ML-r2SCAN+rVV10 gives Co2MnAl(100) (Fm-3m)/Bi2SiO5(110) (Cmc21), fit 2 (remark: this method failed a lab check) an interface separation energy of 1.79 J/m².

ML-r2SCAN+rVV10 predicts that P-4m2 Si3Ge(112) [diamond structure (110)] on Pnma Ir3Si4(100) (remark: this method failed a lab check) has an interface separation energy of 2.79 J/m².

ML-r2SCAN+rVV10 predicts that NbC(100) (Fm-3m)/Sb2Te3(0001) (R-3m) (remark: this method failed a lab check) has an interface separation energy of 0.60 J/m².

ML-r2SCAN+rVV10 predicts that In(110) (I4/mmm)/In2Se3(10-10) (P61) (remark: this method failed a lab check) has an interface separation energy of 0.66 J/m².

ML-r2SCAN+rVV10 gives ZrSi2(021) (Cmcm)/AgGaTe2(110) (I-42d) (remark: this method failed a lab check) an interface separation energy of 0.97 J/m².

ML-r2SCAN+rVV10 gives ZnSiN2(010) (Pna21)/Cu3VS4(100) (P-43m) (remark: this method failed a lab check) an interface separation energy of 1.01 J/m².

ML-r2SCAN+rVV10 predicts that Im-3m Na(110) on R3c BiFeO3(11-20) (remark: this method failed a lab check) has an interface separation energy of 1.61 J/m².

ML-r2SCAN+rVV10 predicts that I4/mcm Ta2Ni(110) on Fm-3m SrO(100) (remark: this method failed a lab check) has an interface separation energy of 1.77 J/m².

ML-r2SCAN+rVV10 gives Ba2TiSi2O8(100) (P4bm)/Li(110) (Im-3m) (remark: this method failed a lab check) an interface separation energy of 1.28 J/m².

ML-r2SCAN+rVV10 gives Cu6Sn5(100) (C2/c)/InF3(10-14) (R-3c) (remark: this method failed a lab check) an interface separation energy of 1.00 J/m².

ML-r2SCAN+rVV10 gives Cs(100) (Im-3m)/SrHg(100) (Pm-3m) (remark: this method failed a lab check) an interface separation energy of 0.74 J/m².

ML-r2SCAN+rVV10 predicts that P63/mmc Mg(0001) on Cmcm LaRh(010) (remark: this method failed a lab check) has an interface separation energy of 1.41 J/m².